Approximate values: calculated results with some random noise added.

Approximate r2SCAN (VASP, relaxed) predicts the segregation energy relative to the bulk for P for Si in plane 5 (site 3, with 1 Ge and 3 Si as neighbours) at a contact of amorphous Ti0.50(Si,Ge)0.50 on Si0.5Ge0.5, wide sample 3 to be -0.91 eV.
The approximate r2SCAN (VASP, relaxed) data give the segregation energy relative to the bulk for a-Ti0.50Ge0.50/Ge (contact sample 1, dopant: P_Ge, plane 2, site 1, NN: 4 Ge) as about -0.56 eV.
According to approximate r2SCAN (Ansatz, unrelaxed), the segregation energy relative to the bulk for substitutional Se on Si site 2 (4 Si neighbors) in the film of the amorphous Ti0.50Si0.50/Si contact (sample 18) equals -0.7 eV.
The predicted segregation energy relative to the bulk for the antimony dopant replacing germanium at site 3 of atomic plane 4 (coordinated by 1 Ge and 3 Si) at the interface between Si0.5Ge0.5 and amorphous Ti0.50(Si,Ge)0.50, sample 2, using approximate r2SCAN (VASP, relaxed), is -0.3 eV.
If you need the segregation energy relative to the bulk for a-Pt0.50Si0.50/Si (contact sample 2, dopant: B_Si, plane 2, site 4, NN: 4 Si), approximate r2SCAN (VASP, relaxed) gives about -0.06 eV.
[approximate r2SCAN (VASP, relaxed)] The segregation energy relative to the bulk for a-Ti0.62Si0.38/Si (contact sample 2, dopant: Sb_Si, plane 3, site 2, NN: 4 Si) is about -0.61 eV.
Note that the approximate r2SCAN (VASP, relaxed) segregation energy relative to the bulk for the B dopant occupying Si site 1 in layer 3 of an amorphous Ti0.50(Si,Ge)0.50 contact to Si0.5Ge0.5 (2 Ge and 2 Si nearest neighbors, sample 6) is -0.22 eV.
